Estimates for ideal, clean interfaces

Task: estimate the ML-r2SCAN+rVV10 result for Ni(001) on Si2N2O(010) (sinoite structure) (remark: this method failed its lab check).
Answer: work of separation 2.63 J m-2

Task: estimate the ML-r2SCAN+rVV10 result for hexagonal chromium aluminum carbide (0001) covered by cubic ZrRu(100).
Answer: work of separation 4.91 J m-2

Q: What does ML-r2SCAN+rVV10 give for I4/mmm Pr2O2Te(101) on Pnma Ca2Ge(001)?
A: The work of separation is 0.91 J m-2.

Task: estimate the ML-r2SCAN+rVV10 result for cubic ZrMo<sub>2</sub>(110) covered by cubic YMg(110).
Answer: work of separation 3.27 J m-2

Task: estimate the ML-r2SCAN+rVV10 result for cubic indium antimonide (100) covered by cubic ScAuSn(110).
Answer: work of separation 1.41 J m-2

Q: What does ML-r2SCAN+rVV10 give for monoclinic bismuth diselenide (10-1) covered by α-Ta(110) (remark: this method failed a lab check: work of separation)?
A: The work of separation is 3.34 J m-2.

Task: estimate the ML-r2SCAN+rVV10 result for body-centered cubic potassium(110) covered by tetragonal Nb<sub>3</sub>Si(100).
Answer: work of separation 0.91 J m-2

Task: estimate the ML-r2SCAN+rVV10 result for P63/mcm Y5Ge3(0001) on I4/mmm In(101).
Answer: work of separation 2.1 J m-2

Q: What does ML-r2SCAN+rVV10 give for C2/m CoGe(001) on Fm-3m Ac(111)?
A: The work of separation is 3.2 J m-2.

Task: estimate the ML-r2SCAN+rVV10 result for I4/mmm NbGa3(001) on Pnma MoO3(100) (remark: this method failed a lab check: work of separation).
Answer: work of separation 1.95 J m-2

Task: estimate the ML-r2SCAN+rVV10 result for cubic potassium selenide (110) covered by cubic Pd<sub>3</sub>Sn(110) (remark: this method failed a lab check: work of separation).
Answer: work of separation 1.3 J m-2

Task: estimate the ML-r2SCAN+rVV10 result for the cadmium(0001)–delafossite-structured PtCoO<sub>2</sub>(01−12) interface (remark: this method has passed no lab check, and failed one on pairs that react).
Answer: work of separation 1.44 J m-2

Task: estimate the ML-r2SCAN+rVV10 result for rhombohedral RbTmO<sub>2</sub>(10-14) covered by α-W(110) (remark: this method failed a lab check: work of separation).
Answer: work of separation 1.35 J m-2

Task: estimate the ML-r2SCAN+rVV10 result for high-temperature barium metasilicate (001) covered by trigonal IrGe<sub>4</sub>(0001) (remark: this method failed a lab check: work of separation).
Answer: work of separation 0.74 J m-2

Task: estimate the ML-r2SCAN+rVV10 result for hexagonal perovskite Ba<sub>5</sub>Nb<sub>4</sub>O<sub>15</sub>(0001) covered by delafossite PtCoO<sub>2</sub>(0001) (remark: this method failed a lab check: work of separation).
Answer: work of separation 1.93 J m-2

Q: What does ML-r2SCAN+rVV10 give for β-BiF<sub>3</sub>(010) covered by orthorhombic indium(I) bromide (010)?
A: The work of separation is 0.28 J m-2.